Estimated by a model fitted to DFT

Compound; Method; Work per unit area to separate the interface into two free surfaces [J/m^2]
P3̄m1 Mg₃Sb₂(011̄1)/P6₃/mmc SrAgP(101̄0); ML-estimated r2SCAN+rVV10; 1.32
P3121 IrGe4(10-10) on I4/mmm TiH2(101); ML-estimated r2SCAN+rVV10; 1.68